# Learned estimates of DFT results for real and hypothetical materials

crystalline Ir₃Os on a-ZrO₂, interfacial oxygen 4.5 nm⁻²
functional: ML-r2SCAN meta-GGA
remark: a learned potential made the glass
unrelaxed work of separation: 1.94 J/m²

KLiGa₂Cl₈ (space group P2₁, no. 4)
functional: ML-r2SCAN+rVV10
hole mass: 9.8 m_e

La₂Ni₃ in contact with GaN(101̄0)
functional: ML-r2SCAN meta-GGA
interface energy: 0.01 J/m²

Sc₃In₂N₅ (space group R3̄m, no. 166)
functional: ML-r2SCAN meta-GGA
remark: without LO-TO splitting
top optical phonon: 639 cm-1

TaCr₂ in contact with Ge(111)
functional: ML-r2SCAN with HSE06 band edges
remark: this method failed a lab check
electron barrier: 0.57 eV

Ni2O3 (space group P2/m)
functional: ML-r2SCAN+U
mean electron mass: 1.35 m_e

La₂O₂(O₂) (space group C2/m, no. 12)
functional: ML-r2SCAN meta-GGA
static permittivity: 15.2

Fd-3m TiW(111) [bcc (111)] on Pbam Ca2SnO4(010)
functional: ML-r2SCAN+rVV10 with HSE06 band edges
remark: this method failed a lab check
electron barrier: 0.61 eV

Ir(111) on V-ended SrVO3(001) (cubic perovskite structure)
functional: ML-r2SCAN+rVV10
remark: this method failed a lab check
work of separation: 1.74 J/m²

BaTiCr2Ge2As2 (space group P-3m1)
functional: ML-r2SCAN meta-GGA
remark: without LO-TO splitting
top optical phonon: 290 cm-1

a-Al₀.₃₉Si₀.₃₆Nb₀.₂₅O₁.₁₃N₀.₅₃
functional: ML-r2SCAN meta-GGA
remark: a learned potential made the glass
static dielectric constant: 11.0

Mn₄InGaC₂ (space group P6̄m2, no. 187)
functional: ML-r2SCAN meta-GGA
energy of formation: -0.07 eV/atom

Pt(001) on ZnO(11−20) (wurtzite structure)
functional: ML-r2SCAN+rVV10
remark: this method failed a lab check
work of separation: 1.71 J/m²

Ta₄NiC₃ (space group P6₃/mmc, no. 194)
functional: ML-r2SCAN meta-GGA
phonon-limited resistivity at 300 K: 55 μΩ cm

Cs2Hf12N15 (space group C2/m)
functional: ML-r2SCAN meta-GGA
bulk modulus: 125 GPa

ZnSnF₆(011̄2) on a Ba₃GeO(010) substrate
functional: ML-r2SCAN+rVV10
remark: this method failed a lab check
work of separation: 1.99 J/m²